These calculated values have been blurred a little, so none is exact

Crystal, Symmetry, Case, Theory, Remark, Result
monoclinic HfO2, P21/c, Sn on Hf's site next to interstitial F, approximate HSE06, Sn_Hf–F_i can rearrange into a lower defect; F_i can rearrange into a lower defect, binding energy of the complex formed via Sn_Hf(-2) + F_i(-1) → Sn_Hf–F_i(-3) 0.24 eV
α-Al2O3, -, substitutional Cl on the O sublattice next to Cl replacing an O atom, approximate HSE06, -, binding energy at E_F = the valence band's top -0.06 eV
zinc-blende GaAs, -, Mg_Ga-Zn_Ga complex, approximate HSE06, Mg_Ga–Zn_Ga(-1) may not be converged, binding energy for E_F pinned at the valence band's top 0.03 eV
rutile SnO2, -, F_O-N_O pair, approximate HSE06, -, binding energy of the neutral pair 1.11 eV